Estimated by a model fitted to DFT

ZrN(100)/ZnF2(101) junction | ML-estimated r²SCAN+rVV10 (remark: this method failed a lab check: work of separation) | work of separation: 1.73 J/m²
cubic La(100)/cubic ZnS(100) junction | ML-estimated r²SCAN+rVV10 (remark: this method failed a lab check: work of separation) | work of separation: 2.87 J/m²
Ru(10-11)/TiO2(100) (P42/mnm) junction | ML-estimated r²SCAN+rVV10 (remark: this method failed a lab check: work of separation) | work of separation: 1.46 J/m²
P4/mcc NbTe4(110) on P4/mmm NbIr(101) | ML-estimated r²SCAN+rVV10 | work of separation: 2.18 J/m²
P21/m Pt6Si5(001) on P63mc AlN(0001)B | ML-estimated r²SCAN+rVV10 (remark: this method failed a lab check: work of separation) | work of separation: 2.53 J/m²
Ni2Ge(101)/BaAg5(10-10) junction | ML-estimated r²SCAN+rVV10 | work of separation: 1.87 J/m²
Fm-3m Pd(110) on R-3 Y6WO12(11-20) | ML-estimated r²SCAN+rVV10 (remark: this method failed a lab check: work of separation) | work of separation: 1.36 J/m²
YbIn(100)/LaZn(111) junction | ML-estimated r²SCAN+rVV10 | work of separation: 2.2 J/m²
Fm-3m Au(110) on P4/mbm V3B2(110) | ML-estimated r²SCAN+rVV10 | work of separation: 4.35 J/m²
R-3m Pt3Te4(0001) on R-3m Bi(0001) | ML-estimated r²SCAN+rVV10 | work of separation: 0.45 J/m²
BaAg2(011)/Mg(0001) junction | ML-estimated r²SCAN+rVV10 | work of separation: 1.1 J/m²
I41md TaP(101) on Fm-3m BaF2(110) | ML-estimated r²SCAN+rVV10 (remark: this method failed a lab check: work of separation) | work of separation: 0.62 J/m²
GaF3(01-12)/RuIn3(001) junction | ML-estimated r²SCAN+rVV10 | work of separation: 0.93 J/m²
Ac(111)/ScPd3(110) junction | ML-estimated r²SCAN+rVV10 | work of separation: 3.44 J/m²
LaPb3(111)/Mo2C(101) junction | ML-estimated r²SCAN+rVV10 | work of separation: 2.61 J/m²
Pd(111) on a KCl(110) (rock salt type) substrate | ML-estimated r²SCAN+rVV10 (remark: this method failed a lab check: a work of adhesion's change between two substrates) | work of separation: 0.65 J/m²